the Pt(110)–1L-h-BN interface was studied in ML-r2SCAN+rVV10 with HSE06 band edges (remark: this method failed a lab check), where its electron barrier equals 2.89 eV.
Within ML-r2SCAN+rVV10 with HSE06 band edges, monolayer InSe on In(001) (remark: this method failed a lab check) is found to have an electron barrier of 0.14 eV.
Within ML-r2SCAN+rVV10 with HSE06 band edges, the Ca₂N–1L-BiOI interface (remark: this method failed a lab check) is found to have an electron barrier of -0.73 eV.
Within ML-r2SCAN+rVV10 with HSE06 band edges, the In(001)–1L-GaTe interface (remark: this method failed a lab check) is found to have an electron barrier of 0.51 eV.